Estimates, from a fitted model

# ML-estimated highest phonon frequency [THz]; ML-estimated Debye temperature [K]
YbMgGe is 7.93 280
BaMo0.2W0.8O4 is 28.5 270
In₀.₀₄Sb₀.₉₆Br₃ is 6.50 120
rhombohedral TlGdO₂ (R3̄m) is 13.6 240
Li₂Mo₁.₈NiO₈W₀.₂ is 27.8 440
FeEr₂S₄ is 10.8 280
Er₅Ga₄ is 6.45 250
rhombohedral B₁₃Si₂ (R3̄m) is 37.7 720
CaMn₀.₈₇Fe₀.₁₃SiO₄ is 29.2 550
Ca2PHO5 is 73.6 500
monoclinic Nb₂PtS₇ (C2/m) is 13.1 260
Gd₁.₉Nd₀.₁MnCoO₆ is 19.0 420
KNiAs is 8.89 220
cubic S₂Pb (Fm3̄m) is 13.3 200
MnGa₂CoGe₃Se₁₂ is 9.69 220
SmAlAu is 8.02 240